Surrogate-model predictions

Ta2Se(001) [P4/nmm] grown on W5Si3(110) [I4/mcm] by surrogate r²SCAN+rVV10 → work of interfacial separation 1.22 J/m²
Ir(100) [Fm-3m] grown on TbVO4(110) [I41/amd] by surrogate r²SCAN+rVV10 (remark: this method failed a lab check: work of separation) → work of interfacial separation 1.44 J/m²
LaInO3(100) [Pnma] grown on CoAl2O4(110) [Fd-3m] by surrogate r²SCAN+rVV10 → work of interfacial separation 3.02 J/m²
Fm-3m NiSi2(111) on P42/mnm SnO2(100) by surrogate r²SCAN+rVV10 (remark: this method failed a lab check: work of separation) → work of interfacial separation 1.81 J/m²
Im-3m Nb(110) on I4/mmm Th2N2Te(102) by surrogate r²SCAN+rVV10 (remark: this method failed a lab check: work of separation) → work of interfacial separation 1.66 J/m²
Ti3Al(20-21) [P63/mmc] grown on Co2FeAl(110) [Fm-3m] by surrogate r²SCAN+rVV10 → work of interfacial separation 4.61 J/m²
V3Sn(111) [Pm-3n] grown on Mo3Ge(111) [Pm-3n] by surrogate r²SCAN+rVV10 → work of interfacial separation 5.78 J/m²
Ti5Si4(001) [P41212] grown on MgPd(100) [Pm-3m] by surrogate r²SCAN+rVV10 → work of interfacial separation 3.76 J/m²
ScGe(111) [Cmcm] grown on BaCu2Se2(001) [Pnma] by surrogate r²SCAN+rVV10 (remark: this method failed a lab check: work of separation) → work of interfacial separation 1.62 J/m²
B-terminated ScB2(0001) covered by Sr(111) by surrogate r²SCAN+rVV10 (remark: this method has passed no lab check, and failed one on pairs that react) → work of separation (WoS) 3.15 J/m²
P63/mmc Tm(10-10) on P4/mmm TaRu(101) by surrogate r²SCAN+rVV10 → work of interfacial separation 3.5 J/m²
Pm-3m ErMg(100) on Pm-3m MgAu(110) by surrogate r²SCAN+rVV10 → work of interfacial separation 2.2 J/m²